Ti5Pd3 (P4/mmm) by ML-r2SCAN meta-GGA => shear elastic modulus 54 GPa